A fitted model's guesses for materials that may not exist.

scheelite-type calcium selenate by ML-r2SCAN -> isotopically pure average lattice thermal conductivity at room temperature (r2SCAN, BTE) 4.4 W/m-K
SmMn(SeO3)2Cl in P-1, at 300 K by ML-r2SCAN+U -> isotopically pure lattice thermal conductivity 1.57 W/m-K
Ga2CaSb2O7 in #155 by ML-r2SCAN -> isotopically pure average lattice thermal conductivity at room temperature (r2SCAN, BTE) 3.5 W/m-K
MgCd3Te4 in Amm2, at 300 K by ML-r2SCAN+rVV10 -> isotopically pure lattice thermal conductivity 4.0 W/m-K